According to ML-r2SCAN+rVV10, SnO2(100) (P4_2/mnm) on a MgO(100) (Fm-3m) substrate (remark: this method failed a lab check) has a separation work of 1.1 J/m². At the ML-r2SCAN+rVV10 level, Ta2N(10-10) (P-31m) on a ZnAl2Se4(100) (I-4) substrate (remark: this method failed a lab check) shows a separation work of 1.6 J/m².